Within ML-r²SCAN with HSE06's shift, non-crystalline Si0.57Al0.27Ca0.16O0.85N0.57 (remark: a learned potential made the glass; this method failed a lab check) is found to have a predicted Tauc gap of 5.2 eV.